Surrogate-model predictions

Sc2O3, +2 state of the Pd interstitial, bixbyite
functional: ML-predicted HSE06
hopping barrier for long-range diffusion: 1.96 eV

cubic diamond (C), nearest-neighbor pair of a Cu_i interstitial and bismuth on the carbon site
functional: surrogate HSE06
remark: shallow levels aren't counted
E(0/-1) − E_VBM: 4.6 eV